Machine-learning estimates, not calculations

We ran ML-r²SCAN+rVV10 on the tetragonal Pd4S (110)/monoclinic Nb2O5 (100) interface (remark: this method failed a lab check: work of separation) and found that its work of separation is 1.3 J/m².
When Pnma SrRuO3(010) on Fm-3m NaCl(100) is calculated with ML-r²SCAN+rVV10 (remark: this method failed a lab check: work of separation), the work of separation is 1.4 J/m².
When the cubic ZnSe (110)/SiO2 (100) [P4_12_12] interface is calculated with ML-r²SCAN+rVV10, the work of separation is 1.3 J/m².
When the cubic TbMg (110)/cubic LuRh2 (110) interface is calculated with ML-r²SCAN+rVV10, the work of separation is 3.4 J/m².
When the hexagonal Tl (0001)/tetragonal Hf2Ge (112) interface is calculated with ML-r²SCAN+rVV10, the work of separation is 1.9 J/m².
We ran ML-r²SCAN+rVV10 on the tetragonal Nb5Se4 (110)/cubic ZnAl2S4 (100) interface (remark: this method failed a lab check: work of separation) and found that its work of separation is 0.6 J/m².
We ran ML-r²SCAN+rVV10 on Pm-3m SrHg(110) on P6222 NbGe2(10-10) and found that its work of separation is 1.9 J/m².
When Cmcm YGe3(021) on Pm-3m YbHg(100) is calculated with ML-r²SCAN+rVV10, the work of separation is 2.3 J/m².